Formula & Symmetry & Theory & Result \\
\hline
C14H12CdN8S2 & P-1 & ML-hybrid DFT (HSE06) & electronic dielectric constant 3.02 \\
HfO(PO4) & P-1 & ML-r²SCAN+U & conduction-band effective mass 6.1 m0 \\